HfNi₈ (C2/m, No. 12), (310) facet by ML-DFT-r2SCAN → work function φ 4.53 eV